Predictions of a model fitted to DFT for materials that may not exist:

| compound | theory | unrelaxed work of separation [J/m²] |
|---|---|---|
| 1L ZrSe2/Sb(01-12) interface | ML-r²SCAN+rVV10 | 0.4 |
| 1L WSSe (Se side down)/AuIn2(111) interface | ML-r²SCAN+rVV10 | 0.4 |